Neither calculated nor measured, every value below is a machine-learned model's estimate of what the named method would find. Some random noise has been added.

The predicted bulk-to-interface transfer energy (dopant energy at the best interface site minus that in the semiconductor) for As on the Ge sublattice at the interface between Sr and Ge (001) (remark: an idealized interface), using ML-predicted DFT-r2SCAN, is -1.8 eV.
In this work, the bulk-to-interface segregation energy for Te at a site normally held by Si sitting between the CaPb3 film and the Si (001) surface (remark: an idealized interface) at the ML-predicted DFT-r2SCAN level is -1.86 eV.
Turning to the Co interstitial at the buried interface of Pd-covered Si (110) (remark: an idealized interface), the ML-predicted DFT-r2SCAN energy of segregation (dopant at the optimal interface site minus dopant in the semiconductor) amounts to about -1.89 eV.
For one Cr atom in an interstitial position at the buried interface of Hf5Ge3-covered SiGe (110) (remark: an idealized interface), we find the ML-predicted DFT-r2SCAN segregation energy per dopant atom to be -1.56 eV.
The short answer is that the ML-predicted DFT-r2SCAN dopant segregation energy (best interface site relative to the semiconductor interior, negative if the interface is preferred) for Be substituting for Si at an interface site in the Rh2Sb/Si (001) stack (remark: an idealized interface) is -1.5 eV.
Here the dopant segregation energy for the Cu interstitial at the interface of Si (111) with an overlayer of Sc5Si3 (Mn5Si3 type) (remark: an idealized interface) is given by ML-predicted DFT-r2SCAN as -1.6 eV.
